Estimates, from a fitted model

# ML-estimated band gap E_g [electron volts]; ML-estimated formation energy [eV per atom]; ML-estimated atomic volume [Å³]; ML-estimated high-frequency dielectric constant
Mo0.34W0.66S2 | 2.04 -0.9 17.8 11.5
Ca0.04Sr1.96TiO4 | 3.49 -3.4 13.6 4.45
K1.884Ni0.023Sn0.0154O (No. 225) | 2.01 -1.3 23 2.80
Ba3Na2Zn3Bi2Se10 | 1.55 -1.2 28 7.1
RbYbTl2SiS5 | 2.21 -1.2 26 5.4
GaSbO3 | 3.49 -1.8 14.7 4.12
ZnCu2Si0.78Sn0.22S4 | 2.49 -0.68 18.6 6.2
Sn2InKO6 (No. 166) | 3.43 -2.0 14.3 3.38
C0.99N0.01 | 4.60 -0.02 6.1 5.7
GdB0.05Cr0.95O3 | 3.23 -3.2 11.1 5.0
Ge4P2Pt3Se18 | 1.33 -0.31 25 9.5
YbSiF7 | 5.75 -3.8 12.8 1.91
I-4 Cu1.3Ag0.7CdSnSe4 | 0.89 -0.42 25 8.9
OSb2Se3.96S0.04 | 1.43 -0.38 26 9.2
Nb0.3Sb0.7O2 (No. 88) | 2.75 -2.0 13.6 5.5
Cs2In3AgSe6 | 1.79 -0.9 33 5.2
Zn1.6Mg0.4SiO4 | 5.66 -2.6 12.4 2.69
Ba2P2ZnO8 | 6.20 -3.0 14.9 2.79
PPtSe6 | 1.38 -0.20 26 9.4
CH6NSnCl2.25Br0.75 (No. 221) | 3.08 -0.51 15.2 3.23
Sm2PdO4 | 1.22 -2.9 13.8 5.8
Ag3DyNa2Te4 | 1.19 -0.79 28 8.1
CuMg0.95Mn0.05O2 | 1.85 -1.9 9.8 5.5
Cs0.08PN0.92F2 | 7.58 -2.0 15.0 2.09
InSb0.21As0.79 | 0.21 -0.25 29 12.9
GaSb0.01P0.99 | 2.21 -0.51 20 9.2
KSbAs2S6 | 2.08 -0.43 25 6.5
Mg4Al4GeSe12 | 2.63 -1.1 24 5.4
Sr0.04Ba0.96BiO5N | 3.13 -1.5 15.9 3.50
CdS0.9Se0.1 | 2.27 -0.77 25 5.4
InK2As2 | 1.08 -0.53 32 6.9
MoAl2CoO7 | 2.42 -2.5 11.7 3.54